All results below come from a machine-learned surrogate that estimates what the named method would give; none is a calculation or measurement. Some random noise has been added.

Estimated binding energy (drop in energy from two distant neutral defects to one neutral pair) for a complex of H at an interstitial site and the Si_O substitutional defect at nearest-neighbour separation in rutile TiO2 (ML-predicted HSE06): 1.28 eV.
ML-predicted HSE06 predicts the binding energy (cost of moving the two defects far apart, all species neutral) for an interstitial Zn atom and one Mo atom in an interstitial position side by side in β-Ga2O3 to be about -0.5 eV.
We consider the nearest-neighbour pair of the Al-on-Zr substitution and Cu substituting for Zr in monoclinic ZrO2, for which the ML-predicted HSE06 pair binding energy (neutral charge states, negative if unbound) is 0.0 eV.
According to ML-predicted HSE06, the binding energy (cost of moving the two defects far apart, all species neutral) for Ga2O3 with one B atom in an interstitial position sitting right next to Se substituting for O equals -1.1 eV.
For an interstitial Fe atom and C at a site normally held by N on neighbouring sites in Si3N4 (P63/m), the neutral binding energy (referenced to the two isolated neutral defects, positive if pairing is favoured) expected from ML-predicted HSE06 is 4.3 eV.
The ML-predicted HSE06 result for the defect-pair binding energy (all species neutral, positive for attraction) of zinc-blende ZnS in which the Zn monovacancy has captured Fe at an interstitial site is 5.77 eV.
The table lists the ML-predicted HSE06 binding energy (neutral pair relative to its separate neutral parts, positive if bound) for As on the S sublattice as a nearest neighbour of Bi occupying one S site in bulk 2H-MoS2 as about 0.3 eV.
ML-predicted HSE06 predicts the pair binding energy for the S-on-O substitution as a nearest neighbour of Bi at a site normally held by O in ZrO2 (P21/c) (remark: all defects neutral) to be 1.1 eV.
For reference, the ML-predicted HSE06 pair binding energy (neutral charge states, negative if unbound) for a defect pair in 3C-SiC with one Cl atom in an interstitial position next to Mg substituting for Si is about 2.4 eV.
Evaluating the defect binding energy (pair and separate parts all uncharged, positive means bound) for the Cl_i defect next to an extra Zr atom between lattice sites in In0.5Ga0.5As, with In and Ga in alternate (001) planes (the real alloy is mostly random) with ML-predicted HSE06 gives 0.7 eV.
In the ML-predicted HSE06 description of a pair of adjacent defects in Si2N2O comprising the Mo_N substitutional defect and a single Cd atom replacing N, the defect binding energy (pair and separate parts all uncharged, positive means bound) is about 1.1 eV.
For one Cl atom in an interstitial position with a single Cu atom replacing Ga as its nearest neighbour in GaAs (F-43m), we find the ML-predicted HSE06 binding energy (cost of moving the two defects far apart, all species neutral) to be about 0.8 eV.
The table lists the ML-predicted HSE06 binding energy (drop in energy from two distant neutral defects to one neutral pair) for bulk hexagonal BN with an interstitial Li atom sitting right next to a single Hf atom replacing B as 1.5 eV.
